yttrium hafnium oxide (Y4Hf3O12) in P-1, #2 was studied in ML-DFT-r2SCAN, where its maximum IR mode intensity equals 2632 km/mol.

Within ML-DFT-r2SCAN, sodium gold bromide (NaAuBr4) in I4/mcm, #140 is found to have a maximum IR mode intensity of 111 km/mol.